Estimated by a model fitted to DFT

diamond-cubic Ge, aluminum–zinc complex (Al_Ge–Zn_Ge); surrogate hybrid DFT (HSE06); binding energy of the complex for Fermi level at the conduction band minimum (energy cost of separating the pair): -0.93 eV
beta-Ga2O3 [C2/m], S on O's site next to interstitial Cl; ML-predicted hybrid DFT (HSE06); binding energy of the complex for S_O⁴⁺ + Clᵢ⁺ ⇌ (S_O-Clᵢ)⁵⁺ (energy cost of separating the pair): -0.62 eV
wurtzite AlN, arsenic–germanium complex (As_N–Ge_Al); ML-estimated hybrid DFT (HSE06); binding energy of the complex for As_N⁰ + Ge_Al⁻ ⇌ (As_N-Ge_Al)⁻ (energy cost of separating the pair): 0.9 eV
rhombohedral AlLaO₃, sulfur–potassium complex (S_O–Kᵢ); ML-hybrid DFT (HSE06); binding energy of the complex for S_O²⁺ + Kᵢ⁺ ⇌ (S_O-Kᵢ)³⁺ (energy cost of separating the pair): -0.05 eV